Rough figures, taken from calculations and perturbed at random

crystal & case & functional & thermodynamic +1/0 level above the valence band [eV] \\
\hline
wurtzite BeO & nearest-neighbor pair of the beryllium vacancy and boron replacing a beryllium atom & approximate HSE06 & 1.67 \\